monoclinic Ag3Cr3S8Ti (Cm) (at a temperature of 300 K) was studied in ML-DFT-r2SCAN, where its isotopically pure lattice thermal conductivity equals 1.53 W/(m K).
hexagonal Be2LiNbO4 (P6_3/mmc) (at a temperature of 300 K) was studied in ML-r2SCAN+U, where its isotopically pure lattice thermal conductivity equals 24.4 W/(m K).
Within ML-DFT-r2SCAN, tetragonal HgLi2SnTe4 (I-4) (at a temperature of 300 K) is found to have an isotopically pure lattice thermal conductivity of 1.28 W/(m K).
Within ML-DFT-r2SCAN, monoclinic AsMg2O6W (P2_1/c) (at a temperature of 300 K) is found to have an isotopically pure lattice thermal conductivity of 3.9 W/(m K).
Within ML-r2SCAN+rVV10, trigonal Ga2Mg2Se5 (P-3m1) (at a temperature of 300 K) is found to have an isotopically pure lattice thermal conductivity of 5.6 W/(m K).
Within ML-DFT-r2SCAN, Ba5Y3ZnCu3Se12 (Pnma) is found to have a mean κ_lat at 300 K with no phonon–isotope scattering (r2SCAN phonon BTE) of 1.02 W/(m K).
trigonal AsCaMg2P (P3m1) (at a temperature of 300 K) was studied in ML-DFT-r2SCAN, where its isotopically pure lattice thermal conductivity equals 6.2 W/(m K).
Within ML-r2SCAN+rVV10, monoclinic AlAs2In3Sb2 (C2) is found to have a mean κ_lat at 300 K with no phonon–isotope scattering (r2SCAN phonon BTE) of 10.7 W/(m K).
Within ML-r2SCAN+rVV10, orthorhombic Ag4Bi2SSe7 (Cmc2_1) is found to have a mean κ_lat at 300 K with no phonon–isotope scattering (r2SCAN phonon BTE) of 0.37 W/(m K).
orthorhombic GaN2Y (Pbca) was studied in ML-DFT-r2SCAN, where its mean κ_lat at 300 K with no phonon–isotope scattering (r2SCAN phonon BTE) equals 3.4 W/(m K).
Within ML-DFT-r2SCAN, cubic La3O6Sc (Ia-3) (at a temperature of 300 K) is found to have an isotopically pure lattice thermal conductivity of 3.5 W/(m K).
RbBS3 (P21/c) (at 300 K) was studied in ML-DFT-r2SCAN, where its isotopically pure lattice thermal conductivity equals 0.89 W/(m K).